Crystal, Space group, Case, Method, Remark, Result
Zn₁₄GaSb (zinc gallium antimonide), "Amm2, #38", -, ML-r²SCAN, -, plasma frequency 6.70 eV
Zn3Be2, P-3m1, (0001) surface, an ML model of the study of adsorption in HSE06+D4 (starting from r²SCAN's structures), -, adsorption energy of CO by HSE06+D4 -0.60 eV
SrNiN (strontium nickel nitride), "P4₂/mmc, #131", -, ML-r²SCAN, without LO-TO splitting, highest zone-center phonon 770 cm-1
C7H5NO5, Pna21, -, ML-r²SCAN+rVV10, -, hole mass 7.7 m_e
YbHg(100)/Ag₂GeS₃(110) stack, -, -, ML-r²SCAN+rVV10 with HSE06 band edges, this method failed a lab check, electron barrier 0.12 eV
Cs2WO2Cl4, Imm2, interstitial O, ML-r²SCAN with HSE06 band edges, further charges may be stable, transition level above valence band (+1/0) 1.03 eV
Na4GaIn2Si3O12Br, Cc, -, ML-r²SCAN, -, bulk modulus 78 GPa
non-crystalline Ta₂O₅-P₂O₅-HfO₂ (molar ratio 43.2:36.9:19.8), -, -, ML-r²SCAN+rVV10, a learned potential made the glass, density 5.47 g/cm³
Zr₃Ni₄As₄ (zirconium nickel arsenide), "I4̄2m, #121", -, ML-r²SCAN, -, estimated band gap 0.73 eV
InGaP (In fraction 0.75)/AlP heterostructure on AlAs₀.₈₁₂₅P₀.₁₈₇₅(110), -, -, ML-HSE06 + spin-orbit coupling, this method failed a lab check, hole barrier from the first layer into the second 0.62 eV
(114)-oriented intermetallic Pt₂RhIn surface, "P4/mmm, #123", -, ML-r²SCAN, -, work function 4.81 eV
Hf dissolved in Ru at 700 K, -, -, ML-r²SCAN, -, free energy of segregation to grain boundaries -0.46 eV